Rough figures, taken from calculations and perturbed at random.

For the segregation energy from bulk In0.5Ga0.5P of cadmium sitting on gallium or indium sites where the In0.5Ga0.5P layer meets the underlying GaAs(001) (impurity sheet density 1.56×10¹⁴ cm⁻²), approximate r²SCAN yields about -0.15 eV.
The entry for B_Ge or B_Si at the interface between Si and the Si0.75Ge0.25(001) substrate (impurity sheet density 0.83×10¹⁴ cm⁻²) (remark: the alloy is an ordered stand-in) records the approximate r²SCAN segregation energy from bulk Si0.75Ge0.25 as about 0.01 eV.
Approximate r²SCAN puts the segregation energy from bulk GaAs for Zn in place of Al or Ga at the interface of Al0.5Ga0.5As on GaAs(001) (1.56×10¹⁴ per cm²) at 0.00 eV.
Approximate r²SCAN | Sn in place of Ga or In at the interface of In0.25Ga0.75N on GaN(0001) (0.95×10¹⁴ per cm²) | segregation energy from bulk GaN | about -0.32 eV
Applied to an interfacial B_Ge or B_Si defect in the Si0.5Ge0.5/Si(110) heterostructure (impurity sheet density 1.19×10¹⁴ cm⁻²) (remark: the alloy is an ordered stand-in), approximate r²SCAN gives the segregation energy from bulk Si0.5Ge0.5 as 0.02 eV.
For the H interstitial at the interface between the Si layer and the underlying Si0.75Ge0.25(001) (impurity sheet density 0.83×10¹⁴ cm⁻²) (remark: the alloy is an ordered stand-in), the E(impurity at interface) − E(impurity in bulk Si) expected from approximate r²SCAN is about 0.0 eV.
The approximate HSE value of the E(impurity at interface) − E(impurity in bulk Si) for S in place of Ge or Si at the interface of Si0.75Ge0.25 on Si(001) (1.69×10¹⁴ per cm²) (remark: the alloy is an ordered stand-in) is -0.1 eV.
Evaluating the segregation energy from bulk Al0.5Ga0.5As for Cd in place of Al or Ga at the interface of Al0.5Ga0.5As on GaAs(001) (1.56×10¹⁴ per cm²) with approximate HSE gives -0.03 eV.
For Na_i at the Si0.5Ge0.5/Si(001) heterointerface (impurity sheet density 1.69×10¹⁴ cm⁻²) (remark: the alloy is an ordered stand-in), the segregation energy from bulk Si0.5Ge0.5 expected from approximate HSE is about 0.0 eV.
The approximate r²SCAN functional places the E(impurity at interface) − E(impurity in bulk Si) for the Ge/Si(110) heterojunction with Sb on an interfacial Ge or Si site (impurity sheet density 1.59×10¹⁴ cm⁻²) at -0.01 eV.
The approximate r²SCAN value of the segregation energy from bulk GaAs for N substituting for As at the Al0.25Ga0.75As/GaAs(001) heterointerface (impurity sheet density 0.78×10¹⁴ cm⁻²) is about -0.4 eV.
The short answer is that the approximate HSE segregation energy from bulk InP for tellurium sitting on arsenic or phosphorus sites where the In0.5Ga0.5As layer meets the underlying InP(001) (impurity sheet density 1.43×10¹⁴ cm⁻²) is about -0.15 eV.
